Estimates, from a fitted model

For each compound: ML-estimated linear thermal expansivity [ppm/°C]; ML-estimated total thermal conductivity [W/(cm K)]
Ta2Ba5Br2O9: 14.8, 0.0153
CoNb2Mn3O9 (#165): 8.9, 0.0234
Ag5Sb2F15: 23.9, 0.0088
La0.8Ga0.2N: 10.5, 0.0241
Cu6Ti5: 12.0, 0.280
Gd4Si3O12: 7.6, 0.0303
LiGd(WO4)2: 11.2, 0.0303
LaN2 (I4/mmm): 13.0, 0.112
Li1.884Zn0.0004Ni0.038O: 21.4, 0.105
LaTm0.93Nb0.07O3: 9.2, 0.0225
MgSb2Te6: 18.2, 0.0080
VNa3Rb4Si6O18: 15.9, 0.0173
Ni1.96Mg0.04N0.721O0.159: 12.7, 0.163
Si6Sb: 3.9, 0.147
Zr0.01Ti0.99PdF6: 23.1, 0.0266